Au(001) on LiGaO2(010) (β-NaFeO2 structure); ML-r2SCAN+rVV10 with HSE06 band edges; electron barrier: 2.20 eV
Ti(0001) on TeO2(101) (paratellurite structure); ML-r2SCAN+rVV10 with HSE06 band edges; electron barrier: 1.63 eV
film of Fe (110) on BeAl$_2$O$_4$ (100) (olivine structure); ML-r2SCAN+rVV10 with HSE06 band edges; electron barrier: 4.70 eV
film of Al (111) on SrHfO$_3$ (001) (orthorhombic perovskite structure); ML-r2SCAN+rVV10 with HSE06 band edges; electron barrier: 1.36 eV
film of Hf (0001) on BaO (001) (rock salt structure); ML-r2SCAN+rVV10 with HSE06 band edges; electron barrier: -0.07 eV
Ni(001) on Li2SiO3(100) (lithium metasilicate structure); ML-r2SCAN+rVV10 with HSE06 band edges; electron barrier: 3.04 eV
Tl(0001) on HfO2(210) (polar orthorhombic hafnia structure); ML-r2SCAN+rVV10 with HSE06 band edges; electron barrier: 2.29 eV
film of Ir (111) on SrHfO$_3$ (001) (orthorhombic perovskite structure); ML-r2SCAN+rVV10 with HSE06 band edges; electron barrier: 2.63 eV
film of W (110) on Ga$_2$O$_3$ (01$\bar{1}$2) (corundum structure); ML-r2SCAN+rVV10 with HSE06 band edges; electron barrier: 0.86 eV
Au(111) on ZnF2(100) (rutile structure); ML-r2SCAN+rVV10 with HSE06 band edges; electron barrier: 1.29 eV
Cd(0001) on BaO-ended BaTiO3(001) (cubic perovskite structure); ML-r2SCAN+rVV10 with HSE06 band edges; electron barrier: 1.35 eV
film of Co (0001) on TiO$_2$ (110) (brookite structure); ML-r2SCAN+rVV10 with HSE06 band edges; electron barrier: 0.44 eV
film of K (110) on MgCO$_3$ (10$\bar{1}$4) (calcite structure); ML-r2SCAN+rVV10 with HSE06 band edges; electron barrier: 1.08 eV
Ir(001) on ZnTiO3(10−14) (ilmenite structure); ML-r2SCAN+rVV10 with HSE06 band edges; electron barrier: 1.84 eV
Pb(001) on YOF(0001) (rhombohedral oxyfluoride structure); ML-r2SCAN+rVV10 with HSE06 band edges; electron barrier: 2.85 eV
film of Fe (110) on LiGaO$_2$ (100) (β-NaFeO2 structure); ML-r2SCAN+rVV10 with HSE06 band edges; electron barrier: 1.44 eV